Output of a DFT surrogate for known or invented materials (not simulated directly):

When trigonal magnesium iodide (01-11) deposited on tetragonal lanthanum oxychloride (001) is calculated with ML-r2SCAN+rVV10 (remark: this method failed a lab check), the work of separation is 0.3 J/m².

When the (0001) surface of Ac4NaK3Po2Te6 (space group No. 189) (from the bulk band edges) is calculated with ML-HSE06, the ionization energy is 2.9 eV.

We ran ML-r2SCAN with HSE06 band edges on the AlGaN2(000-1)/cobalt disilicide interface (remark: this method failed a lab check) and found that its electron barrier is 0.7 eV.

We ran ML-r2SCAN with HSE06's shift on amorphous Ca69Pd31 oxide (remark: a learned potential made the glass; this method failed a lab check) and found that its predicted Tauc gap is 3.4 eV.

We ran ML-r2SCAN+rVV10 with HSE06 band edges on N_Se in RbBSe3 (space group No. 14) (remark: further charges may be stable) and found that its transition level above valence band (0/-1) is 0.9 eV.

When P-4m2 AlGaAs2(001) [zincblende (100)] on Fm-3m ScN(100) is calculated with ML-r2SCAN+rVV10 (remark: this method failed a lab check), the work of separation is 1.0 J/m².

We ran ML-HSE06+SOC on the junction between Al0.9375Ga0.0625As0.75P0.25 and Ga0.25Al0.75As, pseudomorphic on In0.6875Al0.3125P(001) (remark: this method failed a lab check) and found that its electron barrier from the first layer into the second is 0.2 eV.

When Si_Sb in half-Heusler PtDySb (in the growth regime where the defect forms most readily) is calculated with ML-r2SCAN with HSE06 band edges (remark: further charges may be stable), the formation energy with Fermi level in mid gap is 0.5 eV.